Machine-learning estimates, not calculations

Formula & Functional & Work per unit area to separate the interface into two free surfaces [J/m2] \\
\hline
C2/m Ni3Sn4(20-1) on P63/mmc Ti2GaN(0001) & ML-predicted r2SCAN+rVV10 & 3.77 \\
orthorhombic Ru$_{4}$Si$_{3}$ (001)/orthorhombic FeB (210) stack & ML-predicted r2SCAN+rVV10 & 3.71 \\